Machine-learning estimates, not calculations

At the ML-estimated r2SCAN+rVV10 level, a film of tungsten disulfide (0001) (P63/mmc) on KAgO(101) (I4/mmm) shows an interfacial work of separation of 0.24 J/m^2.